Estimates from a network trained on simulations (not first-principles results).

ML-r2SCAN run on a-Si0.6Sr0.27Al0.13O1.665 (remark: a learned potential made the glass) finished: static dielectric constant = 7.06
ML-r2SCAN+rVV10 run on triclinic Cu7Ag15SbP7 in P-1 finished: bulk modulus = 100 GPa
ML-r2SCAN+rVV10 with HSE06 band edges run on PrScO3(001)/ZnSnAs2(110) heterojunction, fit 2 (remark: 4f levels left out) finished: valence offset (film less substrate) = -2.74 eV
ML-r2SCAN+rVV10 with HSE06 band edges run on hexagonal InSb in P63mc, Sb_i, at the allowed chemical potentials that minimize its formation energy (remark: further charges may be stable) finished: formation energy with Fermi level in mid gap = 2.39 eV